# ML estimates for real and hypothetical materials (not simulated directly)

the (112) Cl4 Li1 Y1 surface [I4<sub>1</sub>/a, No. 88] was studied in ML-r²SCAN, where its valence band maximum below the vacuum level equals 8.00 eV.
Within ML-r²SCAN, the (0001) ordered In<sub>0.75</sub>Ga<sub>0.25</sub>As surface [P31m, No. 157] is found to have a valence band maximum below the vacuum level of 5.10 eV.
Within ML-r²SCAN+rVV10, the (110) O5 Sb2 Si1 surface [C2/c, No. 15] is found to have a valence band maximum below the vacuum level of 6.07 eV.
Within ML-r²SCAN, the (100) Cu2 S4 Tl2 Zr1 surface [C2/m, No. 12] is found to have a valence band maximum below the vacuum level of 3.56 eV.
the (01-13) Bi2 Cl9 Fr3 surface [P-3m1, No. 164] was studied in ML-r²SCAN+rVV10, where its valence band maximum below the vacuum level equals 6.54 eV.
Within ML-r²SCAN, the (110) Nb3 O13 Sb3 surface [Cm, No. 8] is found to have a valence band maximum below the vacuum level of 6.92 eV.
Within ML-r²SCAN, the (0001) Al2 F9 In3 surface [R-3c, No. 167] is found to have a valence band maximum below the vacuum level of 5.89 eV.
Within ML-r²SCAN+rVV10, the (111) Hg2 S2 Se1 Zn1 surface [Cmc2<sub>1</sub>, No. 36] is found to have a valence band maximum below the vacuum level of 5.83 eV.
Within ML-r²SCAN+rVV10, the (001) K1 Mg2 P1 Te1 surface [C2/m, No. 12] is found to have a valence band maximum below the vacuum level of 3.01 eV.
Within ML-r²SCAN, the (102) surface of Sr3Ti2O7 [I4/mmm] is found to have a valence band maximum below the vacuum level of 5.32 eV.
the (11-20) ordered CdTe<sub>0.5</sub>Se<sub>0.5</sub> surface [R3m, No. 160] was studied in ML-r²SCAN+rVV10, where its valence band maximum below the vacuum level equals 5.66 eV.
the (11-20) Mo6 Se8 Th1 surface [R-3, No. 148] was studied in ML-r²SCAN, where its valence band maximum below the vacuum level equals 5.20 eV.
Within ML-r²SCAN+rVV10, the (111) Bi1 Ga1 O4 Zn1 surface [Pbam, No. 55] is found to have a valence band maximum below the vacuum level of 5.70 eV.
Within ML-r²SCAN+rVV10, the (11-20) Br1 Se1 Sr1 Tl1 surface [R3m, No. 160] is found to have a valence band maximum below the vacuum level of 4.91 eV.
the (100) O4 Sr2 Zr1 surface [P4<sub>2</sub>/ncm, No. 138] was studied in ML-r²SCAN, where its valence band maximum below the vacuum level equals 5.16 eV.
Within ML-r²SCAN+U, the (010) surface of FeIn2AlO6 [P21/c] is found to have a valence band maximum below the vacuum level of 6.38 eV.
The (110) surface of Mg2HfO4 [Cmmm] was studied in ML-r²SCAN, where its valence band maximum below the vacuum level equals 5.85 eV.
the (2-10) Cd1 O36 Sr24 Ti5 surface [P-3, No. 147] was studied in ML-r²SCAN, where its valence band maximum below the vacuum level equals 3.72 eV.
Within ML-r²SCAN+U, the (10-10) Fe4 O9 Sb2 surface [P321, No. 150] is found to have a valence band maximum below the vacuum level of 6.02 eV.
the (221) O3 Pb1 Po1 surface [Pm-3m, No. 221] was studied in ML-r²SCAN, where its valence band maximum below the vacuum level equals 4.98 eV.
the (102) Be3 Cd1 Te4 surface [I-42m, No. 121] was studied in ML-r²SCAN+rVV10, where its valence band maximum below the vacuum level equals 5.59 eV.
the (011) Cd2 K2 O9 Si3 surface [P2<sub>1</sub>/c, No. 14] was studied in ML-r²SCAN, where its valence band maximum below the vacuum level equals 5.27 eV.
the (110) Cs1 Ga2 N4 P1 surface [I-4, No. 82] was studied in ML-r²SCAN, where its valence band maximum below the vacuum level equals 3.46 eV.
The (001) surface of ZnIn2O4 [I41/amd] was studied in ML-r²SCAN, where its valence band maximum below the vacuum level equals 6.07 eV.